Estimated by a model fitted to DFT

Task: estimate the ML-estimated HSE06 result for Re substituting for Mo as a nearest neighbour of the Re_Mo substitutional defect in 2H-MoS2 [P63/mmc].
Answer: binding energy (positive if they attract) (between neutral defects) 0.26 eV

Task: estimate the surrogate HSE06 result for C substituting for O next to Se occupying one O site in α-Al2O3.
Answer: charge-neutral pair binding energy 1.3 eV

Task: estimate the surrogate HSE06 result for Au at a site normally held by Si paired with an extra Ni atom between lattice sites at nearest-neighbour distance in Si-I.
Answer: association energy for Au_Si(-1) + Ni_i(0) → Au_Si–Ni_i(-1) 0.71 eV

Q: What does estimated HSE06 give for the Cl_O-N_O complex in rock-salt MgO?
A: The binding energy (positive if they attract) (Cl_O(+1) + N_O(+3) → Cl_O–N_O(+4)) is -0.48 eV.

Q: What does ML-estimated HSE06 give for the Si_Ga-W_Ga complex in wurtzite GaN?
A: The reaction energy gain for Si_Ga(+1) + W_Ga(+3) → Si_Ga–W_Ga(+4) is -1.43 eV.

Task: estimate the ML-HSE06 result for a complex of an Al_Ge substitution and substitutional selenium on the oxygen sublattice in α-quartz GeO2 [P3121].
Answer: binding energy (positive if they attract) (Al_Ge(+1) + Se_O(+2) + h⁺ → Al_Ge–Se_O(+4)) 2.95 eV

Task: estimate the ML-HSE06 result for a complex of Zr at a Si site and the Si vacancy in SiGe, ordered as zinc blende (the real alloy is random).
Answer: binding energy (positive if they attract) (Zr_Si(0) + v_Si(-2) → Zr_Si–v_Si(-2)) 0.46 eV

Q: What does ML-estimated HSE06 give for substitutional La on the In sublattice beside Cl replacing an O atom in bixbyite In2O3 [Ia-3]?
A: The complex binding energy with E_F at mid-gap is -0.02 eV.

Task: estimate the ML-HSE06 result for the first-neighbour pair formed by substitutional La on the Ca site and a single Si atom replacing F in CaF2 [Fm-3m].
Answer: binding energy (attraction positive) for La_Ca(+1) + Si_F(0) → La_Ca–Si_F(+1) 0.58 eV

Q: What does ML-estimated HSE06 give for substitutional Y on the In sublattice next to a vacant P site in zinc-blende InP [F-43m]?
A: The binding energy of the neutral pair is 0.43 eV.

Task: estimate the ML-HSE06 result for an extra Mn atom between lattice sites immediately neighbouring one Nb atom in place of a host C atom in 4H-SiC.
Answer: binding energy (positive if they attract) (Fermi level at the valence band's top) -0.58 eV

Q: What does ML-estimated HSE06 give for the 1NN complex of the Ga_Hf substitutional defect with one La atom in place of a host Zr atom in HfZrO4 [Pc] (an ordered alloy)?
A: The stabilization energy of the pair in Ga_Hf(+1) + La_Zr(+1) → Ga_Hf–La_Zr(+2) is 1.19 eV.

Task: estimate the ML-estimated HSE06 result for Ga on Zn's site next to Si on Zn's site in zinc-blende ZnTe.
Answer: binding energy when E_F lies at mid-gap 0.01 eV

Q: What does surrogate HSE06 give for the Zr_Ga-V_As pair in zinc-blende GaAs?
A: The binding energy (positive if they attract) (Fermi level at mid-gap) is 0.68 eV.

Task: estimate the ML-estimated HSE06 result for an extra, interstitial Cr atom beside In replacing a Ge atom in diamond-cubic Ge [Fd-3m].
Answer: binding energy (positive if they attract) (In_Ge(-1) + Cr_i(+1) → In_Ge–Cr_i(0)) 0.52 eV

Q: What does ML-HSE06 give for the first-neighbour pair formed by interstitial Cu and Cu at an interstitial site in alpha-quartz SiO2?
A: The Fermi-level-dependent binding energy at the valence band's top is -2.76 eV.

Task: estimate the ML-HSE06 result for an extra, interstitial Cu atom beside substitutional Al on the Ga sublattice in beta-Ga2O3 [C2/m].
Answer: binding energy of the neutral pair 0.04 eV

Q: What does surrogate HSE06 give for the Zn_In-O_i pair in InGaZnO4 [P2/m] (an ordered alloy)?
A: The binding energy associated with Zn_In(-1) + O_i(+1) → Zn_In–O_i(0) is 0.94 eV.

Q: What does ML-estimated HSE06 give for a complex of Cd replacing a Ga atom and a Cu_i interstitial in 3C-GaP?
A: The binding energy (positive if they attract) (Fermi level at mid-gap) is 0.59 eV.

Task: estimate the ML-HSE06 result for the first-neighbour pair formed by substitutional Be on the Ga site and interstitial Mn in In0.5Ga0.5As, with In and Ga in alternate (001) planes (the real alloy is mostly random).
Answer: binding energy when E_F lies at mid-gap 0.89 eV

Task: estimate the surrogate HSE06 result for S at a site normally held by O with Te occupying one O site as its nearest neighbour in cuprite Cu2O.
Answer: binding energy for S_O(0) + Te_O(0) → S_O–Te_O(0) 0.06 eV

Q: What does ML-estimated HSE06 give for the Mg_Sn-Be_i pair in cassiterite (SnO2)?
A: The binding energy (positive if they attract) (Mg_Sn(-2) + Be_i(+2) → Mg_Sn–Be_i(0)) is 2.68 eV.

Task: estimate the ML-estimated HSE06 result for B on C's site next to interstitial H in diamond.
Answer: binding energy (positive if they attract) (Fermi level at the valence band's top) 2.07 eV

Q: What does surrogate HSE06 give for the O_Zn-P_Zn complex in wurtzite ZnO [P63mc]?
A: The binding energy of the pair in charge state +1 is 2.61 eV.

Task: estimate the ML-estimated HSE06 result for an extra C atom between lattice sites directly beside the Zr_B substitutional defect in zinc-blende BAs.
Answer: binding energy (positive if they attract) (Zr_B(+1) + C_i(0) → Zr_B–C_i(+1)) 0.53 eV

Q: What does estimated HSE06 give for As occupying one W site directly beside the S monovacancy in 2H-WS2?
A: The binding energy in the neutral charge state is 0.61 eV.

Q: What does surrogate HSE06 give for a nitrogen atom occupying an oxygen site next to tin substituting for titanium in tetragonal SrTiO3?
A: The pair binding energy (N_O(-1) + Sn_Ti(0) → N_O–Sn_Ti(-1)) is -0.06 eV.

Q: What does ML-HSE06 give for La on Ti's site next to Nb on Ti's site in rutile TiO2 [P42/mnm]?
A: The binding energy (positive if they attract) (Fermi level at mid-gap) is 0.02 eV.

Q: What does ML-HSE06 give for a nearest-neighbor pair of an extra, interstitial H atom and substitutional Zn on the W sublattice in bulk 2H-WSe2?
A: The binding energy of the -3 complex is 1.23 eV.

Q: What does estimated HSE06 give for a single Re atom replacing Zr paired with an interstitial Li atom at nearest-neighbour distance in monoclinic ZrO2 [P21/c]?
A: The fixed-charge binding energy for Re_Zr(-2) + Li_i(+1) → Re_Zr–Li_i(-1) is 0.88 eV.

Task: estimate the ML-predicted HSE06 result for a single N interstitial adjacent to the Sc-on-Hf substitution in monoclinic HfO2.
Answer: defect-pair binding energy for Sc_Hf(-1) + N_i(+1) → Sc_Hf–N_i(0) 0.62 eV

Task: estimate the surrogate HSE06 result for an extra, interstitial H atom paired with an extra, interstitial N atom in wurtzite BeO [P63mc].
Answer: defect-pair binding energy for H_i(+1) + N_i(+1) → H_i–N_i(+2) -0.21 eV